Estimated by a model fitted to DFT

{"compound": "alpha-quartz SiO2", "space_group": "P3221", "system": "Sr on Si's site next to a vacancy of O", "method": "ML-estimated hybrid DFT (HSE06)", "binding energy for Sr(Si)^{×} + V(O)^{••} ⇌ (Sr(Si)–V(O))^{••} (> 0 is attractive) [eV]": 4.19}
{"compound": "diamond cubic Si", "space_group": "Fd-3m", "system": "Au-K pair (Au(Si)–K(i))", "method": "ML-predicted hybrid DFT (HSE06)", "remark": "shallow levels aren't counted", "(+1/0) charge transition level above the VBM [eV]": 0.27}
{"compound": "InGaZnO4", "space_group": "P2/m", "system": "Be-F pair (Be(Zn)–F(i)), atomically ordered alloy", "method": "ML-predicted hybrid DFT (HSE06)", "binding energy for Fermi energy at the conduction band edge (> 0 is attractive) [eV]": 0.21}
{"compound": "InP", "space_group": "F-43m", "system": "H migration by the interstitial mechanism, zinc-blende, charge -1", "method": "ML-DFT (r2SCAN)", "migration barrier [eV]": 1.1}
{"compound": "baddeleyite-type HfO2", "system": "N-Si pair (N(O)–Si(O))", "method": "ML-estimated hybrid DFT (HSE06)", "binding energy for N(O)′ + Si(O)′′ ⇌ (N(O)–Si(O))′′′ (> 0 is attractive) [eV]": -0.33}
{"compound": "α-Al2O3", "space_group": "R-3c", "system": "F-S pair (F(O)–S(O))", "method": "ML-estimated hybrid DFT (HSE06)", "binding energy for neutral pair from neutral constituents (> 0 is attractive) [eV]": 0.54}
{"compound": "wurtzite AlN", "space_group": "P6_3mc", "system": "Mo-Si pair (Mo(Al)–Si(N))", "method": "ML-hybrid DFT (HSE06)", "binding energy for neutral pair from neutral constituents (> 0 is attractive) [eV]": 2.77}
{"compound": "α-GaN", "system": "Hf-Cl pair (Hf(Ga)–Cl(i))", "method": "surrogate hybrid DFT (HSE06)", "binding energy for Hf(Ga)^{•} + Cl(i)^{•} ⇌ (Hf(Ga)–Cl(i))^{••} (> 0 is attractive) [eV]": -0.13}
{"compound": "tungstenite (WS2)", "space_group": "P6_3/mmc", "system": "Mg-O pair (Mg(W)–O(S))", "method": "surrogate hybrid DFT (HSE06)", "binding energy for neutral pair from neutral constituents (> 0 is attractive) [eV]": 0.88}
{"compound": "baddeleyite (ZrO2)", "system": "Se-W pair (Se(O)–W(Zr))", "method": "surrogate hybrid DFT (HSE06)", "binding energy for Se(O)^{×} + W(Zr)^{•} ⇌ (Se(O)–W(Zr))^{•} (> 0 is attractive) [eV]": 0.45}
{"compound": "anatase TiO2", "system": "Be-Cr pair (Be(i)–Cr(i))", "method": "estimated hybrid DFT (HSE06)", "binding energy for Be(i)^{••} + Cr(i)^{••} ⇌ (Be(i)–Cr(i))^{••••} (> 0 is attractive) [eV]": -0.2}
{"compound": "c-In2O3", "system": "S-Sn pair (S(O)–Sn(In))", "method": "ML-hybrid DFT (HSE06)", "binding energy for Fermi level at the host's own trapped hole's level (> 0 is attractive) [eV]": -1.85}
{"compound": "SiC", "space_group": "F-43m", "system": "interstitial Ta diffusion, 3C, q = +3", "method": "estimated DFT (r2SCAN)", "migration barrier [eV]": 2.18}
{"compound": "WSe2", "space_group": "P6_3/mmc", "system": "interstitial Fe diffusion, bulk 2H, q = 0", "method": "estimated DFT (r2SCAN)", "migration barrier [eV]": 1.08}
{"compound": "sphalerite-type CdTe", "system": "Li-Cd pair (Li(Cd)–Cd(i))", "method": "ML-estimated hybrid DFT (HSE06)", "binding energy for Li(Cd)′ + Cd(i)^{••} ⇌ (Li(Cd)–Cd(i))^{•} (> 0 is attractive) [eV]": 0.99}
{"compound": "tetragonal GeO2", "system": "B-Te pair (B(Ge)–Te(O))", "method": "ML-predicted hybrid DFT (HSE06)", "remark": "shallow levels aren't counted", "(+1/0) charge transition level above the VBM [eV]": 1.8}
{"compound": "B1 MgO", "system": "Ba-N pair (Ba(Mg)–N(O))", "method": "surrogate hybrid DFT (HSE06)", "remark": "shallow levels aren't counted", "(+3/+1) charge transition level above the VBM [eV]": 0.74}
{"compound": "Si2N2O", "space_group": "Cmc2_1", "system": "Cl-Cu pair (Cl(O)–Cu(i))", "method": "ML-hybrid DFT (HSE06)", "binding energy for Cl(O)′ + Cu(i)′ ⇌ (Cl(O)–Cu(i))′′ (> 0 is attractive) [eV]": -0.13}
{"compound": "cubic diamond (C)", "system": "B-N pair (B(C)–N(i))", "method": "ML-predicted hybrid DFT (HSE06)", "binding energy for B(C)′ + N(i)′ ⇌ (B(C)–N(i))′′ (> 0 is attractive) [eV]": -0.93}
{"compound": "ZnSe", "space_group": "F-43m", "system": "interstitial In diffusion, zinc-blende, q = +1", "method": "surrogate DFT (r2SCAN)", "migration barrier [eV]": 0.97}
{"compound": "beta-Si3N4", "system": "Lu-Si pair (Lu(Si)–Si(N))", "method": "ML-estimated hybrid DFT (HSE06)", "remark": "shallow levels aren't counted", "(+1/0) charge transition level above the VBM [eV]": 2.13}
{"compound": "HfSiO4", "space_group": "I41/amd", "system": "Sb on Si's site next to interstitial Cl", "method": "ML-estimated hybrid DFT (HSE06)", "binding energy for Fermi energy at the valence band edge (> 0 is attractive) [eV]": -0.68}
{"compound": "sphalerite (ZnS)", "system": "Ag-Si pair (Ag(Zn)–Si(S))", "method": "ML-predicted hybrid DFT (HSE06)", "remark": "shallow levels aren't counted", "(0/−1) charge transition level above the VBM [eV]": 1.09}
{"compound": "ordered Hf0.5Zr0.5O2", "space_group": "Pc", "system": "P-Zn pair (P(O)–Zn(Hf)), atomically ordered alloy", "method": "surrogate hybrid DFT (HSE06)", "remark": "shallow levels aren't counted", "(−1/−3) charge transition level above the VBM [eV]": 3.2}